crystal & method & remark & result \\
\hline
TaC(100)–1L-ZrSe2 interface & ML-r2SCAN+rVV10 with HSE06 band edges & this method failed a lab check & electron barrier height 0.2 eV \\
amorphous hafnium barium titanium oxide (Hf0.65Ba0.19Ti0.16O1.81) & ML-r2SCAN+rVV10 & a learned potential made the glass & Young's modulus of elasticity 106 GPa \\